Be6Hg4Te5O25 in P1 by ML-DFT-r2SCAN => high-frequency dielectric constant ε_∞ 3.97
AgI3O8 in #6 by ML-DFT-HSE06 => high-frequency dielectric constant ε_∞ 4.02
YbOF in #166 by ML-r2SCAN+rVV10 and HSE06 => high-frequency dielectric constant ε_∞ 3.13
Sn4Mg3Sb3C7N12 in #194 by ML-DFT-HSE06 => high-frequency dielectric constant ε_∞ 6.04